Machine-learning estimates, not calculations

4H-SiC, Mg_i migration, charge state +2 by ML-r2SCAN -> migration barrier 2.41 eV